A: Ta3ZrK8F27 has an ML-estimated refractive index of 1.4.